Sr3NiSi5 (#189) | ML-r2SCAN | shear modulus: 43.9 GPa
AlIn5Pd3Rh3 (010) surface (#65) | ML-r2SCAN | work function: 4.50 eV
Ca2Ta2S7 (#12), N_S | ML-r²SCAN with HSE06 band edges (remark: further charges may be stable) | transition level above valence band (0/-1): 0.64 eV
Ba3Rh(BO3)3 (#63) | ML-r²SCAN+U (remark: without LO-TO splitting) | top optical phonon: 1396 cm⁻¹
Cs3Y3HfO8 (10-10) surface (#176) | ML-r2SCAN | ionization potential: 3.68 eV
NbO2F (#152) | ML-r²SCAN+rVV10 | shear modulus: 63 GPa
junction between Sr0.5Pb0.5Zr0.75Ti0.25O3 and La0.5Y0.5Al0.25Sc0.75O3, pseudomorphic on La0.5Y0.5ScO3(001) | an ML model of a dielectric-dependent hybrid + spin-orbit coupling (remark: this method failed a lab check) | electron barrier from the first layer into the second: 2.03 eV
monolayer PtS2 on NiSi2(111) | ML-r²SCAN+rVV10 | unrelaxed work of separation: 0.73 J/m²
TiTe2/Bi2Se3 monolayer junction | ML-r²SCAN+rVV10 | unrelaxed work of separation: 0.25 J/m²
non-crystalline Nb78Fe22 (at.%) | ML-r2SCAN (remark: a learned potential made the glass) | formation energy: 0.21 eV/atom
CaPtZn (001) surface (#62) | ML-r2SCAN | work function: 2.94 eV
IrTe2/GeS monolayer junction | ML-r²SCAN+rVV10 | unrelaxed work of separation: 0.34 J/m²
Mo(110)/La-terminated La2SiO5(010) interface | ML-r²SCAN+rVV10 with HSE06 band edges | electron barrier: 1.98 eV
non-crystalline Ta66Ni26B8 (at.%) | ML-r2SCAN (remark: a learned potential made the glass) | density: 14.74 g/cm³
film of monoclinic TaSb2(001) on ε-ZnO2H2(001), lattice match 2 | ML-r²SCAN+rVV10 with HSE06 band edges (remark: this method failed a lab check) | electron barrier: 0.94 eV
Ni2ZrAs (#194), neutral V_As, under arsenic-rich conditions | ML-r2SCAN | defect formation energy: 3.38 eV